Approximate values: calculated results with some random noise added.

The energy for In-site substitution in the InP interior with respect to the main interfacial site that approximate r2SCAN assigns to Be in place of Ga or In at the interface of In0.5Ga0.5As on InP(001) (1.43×10¹⁴ per cm²) is about 0.25 eV.
We consider the Si-on-Si₀.₇₅Ge₀.₂₅(001) heterojunction with Pb incorporated on an interfacial Ge or Si lattice site (1.66×10¹⁴ per cm²) (remark: the alloy is an ordered stand-in), for which the approximate r2SCAN energy at the substitutional site in the second Si atomic layer relative to the main interface site is about 0.04 eV.
Modelling Ge_Al or Ge_In at the In₀.₅Al₀.₅As/InP(001) interface (1.43×10¹⁴ per cm²) with approximate r2SCAN, one finds that the relative energy ΔE (substituting for In in InP atomic layer 7, main interface site = 0) is 0.13 eV.
Based on approximate HSE06, the E_rel of the interface interstitial vs. the main interface site for the Si/Si₀.₇₅Ge₀.₂₅(001) heterojunction with Na incorporated interstitially at the interface (1.66×10¹⁴ per cm²) (remark: the alloy is an ordered stand-in) is estimated at about 0.00 eV.
The approximate HSE06 prediction for the total energy with the impurity replacing As in the first atomic layer of GaAs minus that with it at the main interface site of Te_As or Te_P at the In₀.₅Ga₀.₅P/GaAs(001) interface (1.56×10¹⁴ per cm²) is 0.03 eV.
Based on approximate HSE06, the total energy with the impurity replacing Ga in the first atomic layer of GaN minus that with it at the main interface site for Fe in place of Ga or In at the interface of In0.25Ga0.75N on GaN(0001) (2.85×10¹⁴ per cm²) (remark: a nearly equal site gives another shift) is estimated at about 0.06 eV.
Property: total energy with the impurity replacing Si in the interior of Si minus that with it at the main interface site; system: Ga incorporated on Ge or Si sites at the boundary between the Si₀.₅Ge₀.₅ layer and the underlying Si(111) (1.95×10¹⁴ per cm²) (remark: the alloy is an ordered stand-in); approximate r2SCAN value: about 0.30 eV.
In approximate HSE06, the energy for Ga-site substitution in the GaN interior with respect to the main interfacial site associated with Si_Al or Si_Ga at the AlN/GaN(0001) interface (2.85×10¹⁴ per cm²) is about -0.28 eV.
Next is Al in place of Ga or In at the interface of In0.25Ga0.75N on GaN(0001) (2.85×10¹⁴ per cm²), where approximate HSE06 puts the total energy with the impurity replacing Ga in the first atomic layer of GaN minus that with it at the main interface site at 0.03 eV.
The entry for Zn substituting for Al, Ga or In at the In₀.₅Al₀.₅P/In₀.₅Ga₀.₅P(001) interface (1.55×10¹⁴ per cm²) records the approximate r2SCAN energy for Al-site substitution in the In₀.₅Al₀.₅P interior with respect to the main interfacial site as 0.2 eV.
With the approximate r2SCAN functional, the energy at the substitutional site in the seventh Si atomic layer relative to the main interface site for GaP on Si(001) with Ge incorporated on Si sites at the interface (1.69×10¹⁴ per cm²) works out to about 0.05 eV.
When Sn_Ga or Sn_In at the In₀.₅Ga₀.₅P/GaAs(001) interface (1.56×10¹⁴ per cm²) is treated with approximate r2SCAN, the energy difference ΔE when replacing Ga in the fourth GaAs atomic layer, measured from the main interface site is about 0.0 eV.
At the approximate r2SCAN level, the relative energy for Ga-site substitution in the 5th GaN atomic layer (main interface site taken as zero) for Be in place of Al or Ga at the interface of AlN on GaN(0001) (2.85×10¹⁴ per cm²) is 0.07 eV.
For Zn incorporated on Ge or Si sites at the boundary between the Si₀.₇₅Ge₀.₂₅ layer and the underlying Si(001) (1.69×10¹⁴ per cm²) (remark: the alloy is an ordered stand-in), the dopant energy on the Si lattice site in the third Si atomic layer from the interface, relative to the primary interface site at the approximate r2SCAN level of theory is 0.23 eV.
As for substitutional Al on Ge or Si sites at the Ge/Si(001) interface (1.69×10¹⁴ per cm²), the energy at the substitutional site in the second Ge atomic layer relative to the main interface site with approximate r2SCAN comes out at about 0.0 eV.
The value we adopt for the approximate r2SCAN energy for Ga-site substitution in the In₀.₂₅Ga₀.₇₅As interior with respect to the main interfacial site of Zn in place of Ga or In at the interface of In0.25Ga0.75As on GaAs(001) (1.56×10¹⁴ per cm²) is about 0.0 eV.
The approximate r2SCAN number for the ΔE vs. main interface site (Si site, atomic layer 1 of Si) of substitutional B on Ge or Si sites at the Ge/Si(110) interface (1.59×10¹⁴ per cm²) is about 0.08 eV.
